{"compound": "cubic zinc oxide (100) covered by cubic yttrium oxide (110)", "method": "ML-r²SCAN+rVV10 with HSE06 band edges", "valence band offset Ev(Y2O3) − Ev(ZnO) [eV]": -0.8}
{"compound": "cubic silver bromide (100) covered by chalcopyrite silver indium telluride (001)", "method": "ML-r²SCAN+rVV10 with HSE06 band edges", "valence band offset Ev(AgInTe2) − Ev(AgBr) [eV]": 0.4}
{"compound": "cubic cadmium selenide (111)A covered by trigonal hafnium disulfide (0001)", "method": "ML-r²SCAN+rVV10 with HSE06 band edges", "valence band offset Ev(HfS2) − Ev(CdSe) [eV]": -1.2}
{"compound": "cubic aluminum arsenide (100) covered by tetragonal lanthanum oxyfluoride (100)", "method": "ML-r²SCAN+rVV10 with HSE06 band edges", "valence band offset Ev(LaOF) − Ev(AlAs) [eV]": -3.3}
{"compound": "scheelite calcium tungstate (101) covered by hexagonal zinc oxide (10-10), lattice match 2", "method": "ML-r²SCAN+rVV10 with HSE06 band edges", "valence band offset Ev(ZnO) − Ev(CaWO4) [eV]": 1.2}
{"compound": "rock-salt potassium iodide (100) covered by rhombohedral NaScO2 (0001)", "method": "ML-r²SCAN+rVV10 with HSE06 band edges", "valence band offset Ev(NaScO2) − Ev(KI) [eV]": 0.9}
{"compound": "cubic lutetium oxide (100) covered by tetragonal BaZrN2 (001), lattice match 2", "method": "ML-r²SCAN+rVV10 with HSE06 band edges", "valence band offset Ev(BaZrN2) − Ev(Lu2O3) [eV]": 2.8}
{"compound": "ilmenite-type calcium stannate (10-14) covered by monoclinic magnesium molybdate (010)", "method": "ML-r²SCAN+rVV10 with HSE06 band edges", "valence band offset Ev(MgMoO4) − Ev(CaSnO3) [eV]": -0.2}
{"compound": "tetragonal tin dioxide (110) covered by orthorhombic dicalcium silicide (001)", "method": "ML-r²SCAN+rVV10 with HSE06 band edges", "valence band offset Ev(Ca2Si) − Ev(SnO2) [eV]": 3.5}
{"compound": "rhombohedral iridium trifluoride (10-11) covered by hafnium oxide (010) [Pbca], lattice match 2", "method": "ML-r²SCAN+rVV10 with HSE06 band edges", "valence band offset Ev(HfO2) − Ev(IrF3) [eV]": -1.6}
{"compound": "Pnma Ba3GeO(010) on R-3m Ge4As2Te7(0001)", "method": "ML-r²SCAN+rVV10 with HSE06 band edges", "valence band offset Ev(Ba3GeO) − Ev(Ge4As2Te7) [eV]": 0.2}
{"compound": "trigonal lanthanum oxide (0001) covered by cubic lanthanum hafnate (110)", "method": "ML-r²SCAN+rVV10 with HSE06 band edges", "valence band offset Ev(La2Hf2O7) − Ev(La2O3) [eV]": -0.3}
{"compound": "Fd-3m Gd2Ti2O7(110) on I-4 ZnIn2Te4(100)", "method": "ML-r²SCAN+rVV10 with HSE06 band edges", "remark": "4f levels left out", "valence band offset Ev(Gd2Ti2O7) − Ev(ZnIn2Te4) [eV]": -1.7}
{"compound": "cubic zinc aluminate (110) covered by orthorhombic lanthanum yttrium oxide (100)", "method": "ML-r²SCAN+rVV10 with HSE06 band edges", "valence band offset Ev(LaYO3) − Ev(ZnAl2O4) [eV]": 0.1}
{"compound": "CaHfTe3 (10-11) [R-3c] covered by orthorhombic platinum dioxide (100)", "method": "ML-r²SCAN+rVV10 with HSE06 band edges", "valence band offset Ev(PtO2) − Ev(CaHfTe3) [eV]": -1.2}
{"compound": "cubic barium stannate (110) covered by rock-salt sodium hydride (100), lattice match 2", "method": "ML-r²SCAN+rVV10 with HSE06 band edges", "valence band offset Ev(NaH) − Ev(BaSnO3) [eV]": 1.8}
{"compound": "C-type praseodymium(III) oxide (100) covered by half-Heusler lithium zinc nitride (100)", "method": "ML-r²SCAN+rVV10 with HSE06 band edges", "remark": "4f levels left out", "valence band offset Ev(LiZnN) − Ev(Pr2O3) [eV]": 2.7}
{"compound": "hexagonal SrAs (10-10) covered by cubic sodium chloride (110)", "method": "ML-r²SCAN+rVV10 with HSE06 band edges", "valence band offset Ev(NaCl) − Ev(SrAs) [eV]": -5.0}
{"compound": "tetragonal lead titanate (210) covered by orthorhombic tin monosulfide (100)", "method": "ML-r²SCAN+rVV10 with HSE06 band edges", "valence band offset Ev(SnS) − Ev(PbTiO3) [eV]": 1.4}
{"compound": "P-4m2 AlGaAs2(001) [zincblende (100)] on Fd-3m CoCr2O4(100)", "method": "ML-r²SCAN+rVV10 with HSE06 band edges", "valence band offset Ev(AlGaAs2) − Ev(CoCr2O4) [eV]": 1.5}
{"compound": "spinel magnesium indium sulfide (100) covered by tetragonal cadmium germanium arsenide (101)", "method": "ML-r²SCAN+rVV10 with HSE06 band edges", "valence band offset Ev(CdGeAs2) − Ev(MgIn2S4) [eV]": 1.9}
{"compound": "tetragonal AlInP2 (112) [zincblende (110)] covered by hexagonal cadmium sulfide (11-20), lattice match 3", "method": "ML-r²SCAN+rVV10 with HSE06 band edges", "valence band offset Ev(CdS) − Ev(AlInP2) [eV]": -0.8}
{"compound": "hexagonal lanthanum fluoride selenide (10-10) covered by tetragonal hafnium oxide (101)", "method": "ML-r²SCAN+rVV10 with HSE06 band edges", "valence band offset Ev(HfO2) − Ev(LaSeF) [eV]": -2.4}
{"compound": "cubic NbRuSb (110) covered by hexagonal zinc oxide (0001)A", "method": "ML-r²SCAN+rVV10 with HSE06 band edges", "valence band offset Ev(ZnO) − Ev(NbRuSb) [eV]": -1.8}
{"compound": "trigonal lanthanum oxide (0001) covered by trigonal barium antimonate (11-20)", "method": "ML-r²SCAN+rVV10 with HSE06 band edges", "valence band offset Ev(BaSb2O6) − Ev(La2O3) [eV]": -1.3}
{"compound": "hexagonal CaAgAs (10-10) covered by cubic carbon (111)", "method": "ML-r²SCAN+rVV10 with HSE06 band edges", "valence band offset Ev(C) − Ev(CaAgAs) [eV]": -1.4}
{"compound": "anti-Ruddlesden-Popper Ca4P2O (110) covered by cubic germanium telluride (100)", "method": "ML-r²SCAN+rVV10 with HSE06 band edges", "valence band offset Ev(GeTe) − Ev(Ca4P2O) [eV]": 0.5}
{"compound": "tetragonal copper gallium sulfide (110) covered by orthorhombic iron diselenide (010), lattice match 2", "method": "ML-r²SCAN+rVV10 with HSE06 band edges", "valence band offset Ev(FeSe2) − Ev(CuGaS2) [eV]": 0.3}
{"compound": "cubic MgSe2 (100) covered by cubic magnesium germanide (111)", "method": "ML-r²SCAN+rVV10 with HSE06 band edges", "valence band offset Ev(Mg2Ge) − Ev(MgSe2) [eV]": 1.4}
{"compound": "tetragonal InGaP2 (001) [zincblende (100)] covered by spinel magnesium indium sulfide (100)", "method": "ML-r²SCAN+rVV10 with HSE06 band edges", "valence band offset Ev(MgIn2S4) − Ev(InGaP2) [eV]": -1.5}
{"compound": "Cmce BaB2Se6(001) on R3m MoS2(0001)", "method": "ML-r²SCAN+rVV10 with HSE06 band edges", "valence band offset Ev(BaB2Se6) − Ev(MoS2) [eV]": -0.3}
{"compound": "hexagonal zinc oxide (10-10) covered by cubic sodium bromide (110), lattice match 2", "method": "ML-r²SCAN+rVV10 with HSE06 band edges", "valence band offset Ev(NaBr) − Ev(ZnO) [eV]": -0.7}